These calculated values have been blurred a little, so none is exact

Compound & Space group & Case & Method & Remark & Result \\
\hline
GaN & - & Li_Ga-Be_Ga complex & approximate HSE & the host may rearrange around Be_Ga–Li_Ga(0) & complex binding energy for neutral pair from neutral constituents (> 0 is attractive) 0.92 eV \\
beta-Ga₂O₃ & No. 12 & Ge_Ga-Al_Ga complex & approximate HSE & - & complex binding energy for Al_Ga⁰ + Ge_Ga⁺¹ -> (Al_Ga-Ge_Ga)⁺¹ (> 0 is attractive) -0.34 eV \\
baddeleyite (ZrO₂) & - & V_Zr-V_O complex & approximate HSE & v_Zr can rearrange into a lower defect & complex binding energy for V_O⁺² + V_Zr⁻⁴ -> (V_O-V_Zr)⁻² (> 0 is attractive) 2.92 eV \\
GaP & - & O_P-Cd_Ga complex & approximate HSE & - & complex binding energy for neutral pair from neutral constituents (> 0 is attractive) 2.45 eV \\
2H-WSe2 & P63/mmc & vacancy of Se next to interstitial H & approximate HSE & - & complex binding energy for Fermi level in the middle of the gap (> 0 is attractive) 1.23 eV \\
zinc-blende GaAs & F-43m & B on Ga's site next to N on As's site & approximate HSE & - & complex binding energy for B_Ga⁰ + N_As⁰ -> (B_Ga-N_As)⁰ (> 0 is attractive) -0.95 eV \\
θ-Al2O3 & C2/m & Si on Al's site next to a vacancy of O & approximate HSE & - & complex binding energy for Si_Al⁺¹ + V_O⁰ -> (Si_Al-V_O)⁺¹ (> 0 is attractive) 0.19 eV \\
α-quartz SiO2 & P3221 & interstitial F next to interstitial F & approximate HSE & F_i can rearrange into a lower defect & complex binding energy for Fermi level in the middle of the gap (> 0 is attractive) -0.38 eV \\
anatase TiO2 & I41/amd & Nb on Ti's site next to interstitial H & approximate HSE & - & complex binding energy for neutral pair from neutral constituents (> 0 is attractive) -0.95 eV \\
4H-SiC & - & Oᵢ-B_C complex & approximate HSE & - & complex binding energy for B_C⁻¹ + Oᵢ⁰ -> (B_C-Oᵢ)⁻¹ (> 0 is attractive) 0.68 eV \\
AlN & - & Sc_Al-B_Al complex & approximate HSE & - & complex binding energy for B_Al⁰ + Sc_Al⁰ + e⁻ -> (B_Al-Sc_Al)⁻¹ (> 0 is attractive) 0.33 eV \\
Si & - & Se_Si-Al_Si complex & approximate HSE & - & complex binding energy for Fermi level in the middle of the gap (> 0 is attractive) 1.45 eV \\